Surrogate-model predictions

Formula & Space group & System & Functional & Remark & Result \\
\hline
HfSiO4 & I41/amd & migration of interstitial Ni, zircon-type, charge +1 & surrogate r2SCAN & - & energy barrier for diffusion (excluding formation) 0.48 eV \\
CdTe & F-43m & B interstitial carrying total charge 0, zinc-blende & ML-predicted HSE06 & - & kinetic barrier to long-range diffusion 0.88 eV \\
bulk 2H-WSe2 & - & mobile interstitial Ga in charge state +1 & ML-estimated r2SCAN & - & migration barrier 1.41 eV \\
cuprite Cu2O & - & H at an interstitial site directly beside interstitial F & surrogate HSE06 & shallow levels aren't counted & location of ε(0/-1) above the valence band edge 1.73 eV \\
alpha-quartz SiO₂ & P3₂21, No. 154 & pair made of interstitial vanadium and the O self-interstitial & ML-HSE06 & - & binding energy (positive if they attract) (O_i(0) + vanadium_i(+2) → O_i–vanadium_i(+2)) 0.97 eV \\
wurtzite GaN & - & Si_Ga substitution paired with a beryllium interstitial & ML-predicted HSE06 & shallow levels aren't counted & ε(+3/+1) − E_V 2.81 eV \\
silicon & - & nearest-neighbor pair of a nitrogen atom occupying a silicon site and substitutional lanthanum on the silicon sublattice & surrogate HSE06 & shallow levels aren't counted & E_C − ε(+2/+1) 1.08 eV \\
4H-SiC & - & 1NN complex of substitutional Ge on the Si site with interstitial Cu & ML-estimated HSE06 & - & association energy for Ge_Si(0) + Cu_i(+1) → Ge_Si–Cu_i(+1) 0.09 eV \\
rutile GeO2 & - & H atom at an interstitial site carrying total charge -1 & ML-r2SCAN & - & migration energy 0.71 eV \\
HfZrO4 & Pc & nearest-neighbour pair of the Al_Zr substitutional defect and an interstitial Fe atom, an ordered alloy & ML-predicted HSE06 & shallow levels aren't counted & +1/0 level relative to the VBM 2.88 eV \\
tetragonal SrTiO3 & - & Ag on Ti's site next to Ga on Ti's site & estimated HSE06 & - & Fermi-level-dependent binding energy at the host's own trapped hole's level 0.4 eV \\
rhombohedral LaAlO3 & R-3c & La_i-Ni_i complex & estimated HSE06 & shallow levels aren't counted & position of the 0/-1 level above the VBM 5.27 eV \\
zinc-blende BAs & - & substitutional Mo on the B site adjacent to a single As interstitial & ML-predicted HSE06 & shallow levels aren't counted & energy of the +1/0 transition above the valence band top 0.92 eV \\
litharge-type SnO & - & single O vacancy immediately neighbouring substitutional B on the Sn site & ML-HSE06 & - & binding energy for E_F pinned at mid-gap 0.81 eV \\
alpha-Al2O3 & R-3c & one Y atom in place of a host Al atom as a nearest neighbour of Li occupying one Al site & ML-HSE06 & shallow levels aren't counted & energy of the +1/0 transition below the conduction band bottom 7.28 eV \\
crystalline InGaZnO4, with Ga and Zn ordered in rows & - & Ga in place of one O atom next to interstitial K & surrogate HSE06 & - & binding energy (positive if they attract) (Ga_O(+1) + K_i(+1) → Ga_O–K_i(+2)) -0.07 eV \\
cubic BN & - & Ta on the B sublattice with the B monovacancy as its nearest neighbour & ML-predicted HSE06 & - & binding energy of the neutral pair 7.06 eV \\
2H-MoS2 & P63/mmc & complex of C on the Mo site and a Nb atom occupying a Mo site & ML-estimated HSE06 & - & neutral complex dissociation energy 0.12 eV \\
fluorite CaF2 & - & -1 state of As_F with a neighbouring V_F & surrogate r2SCAN & - & migration barrier 2.28 eV \\
β-Si3N4 & P63/m & nearest-neighbor pair of phosphorus in place of one silicon atom and bromine in place of one nitrogen atom & estimated HSE06 & - & charge-conserving binding energy for Br_N(+2) + P_Si(+1) → Br_N–P_Si(+3) -1.37 eV \\
diamond-cubic Ge & Fd-3m & Te_Ge-Te_Ge pair & ML-estimated HSE06 & - & binding energy (positive if they attract) (between neutral defects) -0.13 eV \\
bixbyite In2O3 & - & Cl on O's site next to Sb on In's site & surrogate HSE06 & - & binding energy of the complex formed via Cl_O(+1) + Sb_In(+2) + e⁻ → Cl_O–Sb_In(+2) -0.92 eV \\
periclase (MgO) & - & Y substituting for Mg adjacent to a vacant Mg site & surrogate HSE06 & shallow levels aren't counted & +1/0 level, VBM-referenced 0.4 eV \\
tungstenite (WS$_{2}$) & No. 194 & selenium substitutional on sulfur complexed with a vanadium interstitial defect & ML-HSE06 & - & binding energy for ($\mathrm{Se_{S}}$-$\mathrm{vanadium_{i}}$) (q = +2) formed from $\mathrm{Se_{S}}$ (q = 0) + $\mathrm{vanadium_{i}}$ (q = +2) (energy released on pairing) -0.06 eV \\
wurtzite AlN & - & substitutional Sc on the Al sublattice beside As on the N site & surrogate HSE06 & - & fixed-charge binding energy for As_N(+2) + Sc_Al(0) → As_N–Sc_Al(+2) 0.4 eV \\
CuAu-type InGaAs2 & - & Zn atom occupying a Ga site next to a Li interstitial, an ordered alloy & surrogate HSE06 & - & neutral-state association energy 1.01 eV \\
orthorhombic Si2N2O & - & C substituting for O paired with a S atom occupying an O site & ML-HSE06 & - & binding energy (positive if they attract) (C_O(+1) + S_O(+1) → C_O–S_O(+2)) 0.97 eV \\
zinc-blende InP & - & 1NN complex of substitutional F on the P site with Be occupying one In site & estimated HSE06 & - & defect-pair binding energy for Be_In(-1) + F_P(0) → Be_In–F_P(-1) 0.59 eV \\
GaAs & F-43m & Fe migration by the interstitial mechanism, zinc-blende, charge +2 & estimated r2SCAN & - & migration barrier 0.56 eV \\
monoclinic HfO2 & - & Be_Hf-H_i pair & ML-predicted HSE06 & - & fixed-charge binding energy (q = -3) 0.02 eV \\
rutile SnO2 & P42/mnm & Ca-on-Sn substitution in the first coordination shell of a single F atom replacing O & ML-HSE06 & - & binding energy (positive if they attract) (Ca_Sn(0) + F_O(+1) → Ca_Sn–F_O(+1)) 0.94 eV \\
cubic Sc2O3 & Ia-3 & one Li atom in place of a host Sc atom paired with the Si-on-Sc substitution at nearest-neighbour distance & estimated HSE06 & shallow levels aren't counted & E(+2/+1) − E_VBM 0.5 eV \\